cubic titanium carbide (100)/orthorhombic magnesium heptaboride (011) interface, lattice match 3 by ML-r²SCAN+rVV10 with HSE06 band edges (remark: this method failed a lab check) -> electron injection barrier 1.03 eV
hcp thallium(10-10)/rhombohedral alumina(0001) interface by ML-r²SCAN+rVV10 with HSE06 band edges (remark: this method failed a lab check) -> electron injection barrier 4.61 eV
Heusler Co<sub>2</sub>MnSn(100)/cubic argon(110) interface by ML-r²SCAN+rVV10 with HSE06 band edges (remark: this method failed a lab check) -> electron injection barrier 3.29 eV
bcc niobium(111)/tetragonal barium orthoplumbate (001) interface by ML-r²SCAN+rVV10 with HSE06 band edges (remark: this method failed a lab check) -> electron injection barrier -0.32 eV
trigonal dititanium oxide (01-11)/proustite silver thioarsenite (11-20) interface by ML-r²SCAN+rVV10 with HSE06 band edges (remark: this method failed a lab check) -> electron injection barrier 1.13 eV
Im-3m Ta(110) on Pm-3m KHgF3(100) by ML-r²SCAN+rVV10 with HSE06 band edges (remark: this method failed a lab check) -> electron injection barrier -0.23 eV
hexagonal titanium(0001)/tetragonal tin monoxide (001) interface by ML-r²SCAN+rVV10 with HSE06 band edges (remark: this method failed a lab check) -> electron injection barrier -0.11 eV
hexagonal technetium(10-10)/β-BaCu<sub>4</sub>S<sub>3</sub>(010) interface by ML-r²SCAN+rVV10 with HSE06 band edges (remark: this method failed a lab check) -> electron injection barrier -0.07 eV
L12 ScRh<sub>3</sub>(110)/cubic indium oxide (100) interface by ML-r²SCAN+rVV10 with HSE06 band edges (remark: this method failed a lab check) -> electron injection barrier -0.39 eV
β-W(110)/tetragonal silver indium selenide (110) interface by ML-r²SCAN+rVV10 with HSE06 band edges (remark: this method failed a lab check) -> electron injection barrier -0.23 eV
tetragonal tin(100)/rhombohedral aluminum fluoride (11-20) interface by ML-r²SCAN+rVV10 with HSE06 band edges (remark: this method failed a lab check) -> electron injection barrier 1.44 eV
cubic zirconium nitride (100)/palmierite-type barium orthovanadate (01-12) interface by ML-r²SCAN+rVV10 with HSE06 band edges (remark: this method failed a lab check) -> electron injection barrier 0.48 eV
trigonal platinum diselenide (0001)/rhombohedral alumina(11-23) interface by ML-r²SCAN+rVV10 with HSE06 band edges (remark: this method failed a lab check) -> electron injection barrier 5.58 eV
cubic tantalum nitride (100)/rhombohedral RbErO<sub>2</sub>(10-14) interface by ML-r²SCAN+rVV10 with HSE06 band edges (remark: this method failed a lab check; 4f levels left out) -> electron injection barrier 0.98 eV
cubic YMg(100)/X<sub>1</sub>-La<sub>2</sub>SiO<sub>5</sub>(100) interface by ML-r²SCAN+rVV10 with HSE06 band edges (remark: this method failed a lab check) -> electron injection barrier 1.20 eV
tetragonal Zr<sub>2</sub>Ni(110)/trigonal SrMg<sub>2</sub>N<sub>2</sub>(0001) interface by ML-r²SCAN+rVV10 with HSE06 band edges (remark: this method failed a lab check) -> electron injection barrier 0.86 eV
Fm-3m Cu(100) on Pa-3 MgSe2(100) by ML-r²SCAN+rVV10 with HSE06 band edges (remark: this method failed a lab check) -> electron injection barrier 1.66 eV
hexagonal ruthenium(10-11)/cubic strontium oxide (100) interface by ML-r²SCAN+rVV10 with HSE06 band edges (remark: this method failed a lab check) -> electron injection barrier 2.04 eV
δ-Ni<sub>2</sub>Si(100)/stannite silver zinc tin sulfide (103) interface by ML-r²SCAN+rVV10 with HSE06 band edges (remark: this method failed a lab check) -> electron injection barrier 0.49 eV
hexagonal palladium silicide (11-21)/rhombohedral La<sub>4</sub>Ti<sub>3</sub>O<sub>12</sub>(0001) interface by ML-r²SCAN+rVV10 with HSE06 band edges (remark: this method failed a lab check) -> electron injection barrier 0.97 eV
CsCl-type NdZn(110)/α-BiTaO<sub>4</sub>(010) interface by ML-r²SCAN+rVV10 with HSE06 band edges (remark: this method failed a lab check; 4f levels left out) -> electron injection barrier 0.60 eV
hexagonal tungsten carbide (10-10)/tetragonal germanium dioxide (100) interface by ML-r²SCAN+rVV10 with HSE06 band edges (remark: this method failed a lab check) -> electron injection barrier 0.55 eV
orthorhombic platinum silicide (011)/rhombohedral RbTmS<sub>2</sub>(10-14) interface by ML-r²SCAN+rVV10 with HSE06 band edges (remark: this method failed a lab check; 4f levels left out) -> electron injection barrier 1.01 eV
Fm-3m YB12(110) on F-43m BeS(110) by ML-r²SCAN+rVV10 with HSE06 band edges (remark: this method failed a lab check) -> electron injection barrier 1.43 eV
rutile ruthenium dioxide (110)/cubic gallium phosphide (110) interface by ML-r²SCAN+rVV10 with HSE06 band edges (remark: this method failed a lab check) -> electron injection barrier 1.39 eV
Pm-3m NdCd(110) on Ima2 Ba2In2O5(100) by ML-r²SCAN+rVV10 with HSE06 band edges (remark: this method failed a lab check; 4f levels left out) -> electron injection barrier 0.03 eV
orthorhombic Pd<sub>2</sub>B(110)/rhombohedral RbLuS<sub>2</sub>(0001) interface, lattice match 2 by ML-r²SCAN+rVV10 with HSE06 band edges (remark: this method failed a lab check) -> electron injection barrier 2.87 eV
hexagonal tantalum disilicide (0001)/rhombohedral cadmium cyanamide (11-20) interface by ML-r²SCAN+rVV10 with HSE06 band edges (remark: this method failed a lab check) -> electron injection barrier 1.57 eV
I4/mmm Pa(110) on R-3m Ba3Nb2O8(0001), fit 2 by ML-r²SCAN+rVV10 with HSE06 band edges (remark: this method failed a lab check) -> electron injection barrier 0.82 eV
fcc platinum(110)/cubic SrN<sub>2</sub>O<sub>6</sub>(111) interface by ML-r²SCAN+rVV10 with HSE06 band edges (remark: this method failed a lab check) -> electron injection barrier 1.29 eV
P63/mmc PdTe(10-10) on P4/nmm SrTiN2(001) by ML-r²SCAN+rVV10 with HSE06 band edges (remark: this method failed a lab check) -> electron injection barrier 1.43 eV
cubic YMg(110)/tetragonal magnesium fluoride (100) interface by ML-r²SCAN+rVV10 with HSE06 band edges (remark: this method failed a lab check) -> electron injection barrier 1.99 eV